Q: What does ML-DFT (r2SCAN) give for tetragonal TiGa₂In (#123)?
A: The average interband contribution to Im(ε) in the 800–2500 nm range is 34.

Q: What does ML-DFT (r2SCAN) give for tetragonal TiCr₅CdFeCo (#124)?
A: The Fermi-level density of states is 0.61 per eV per atom.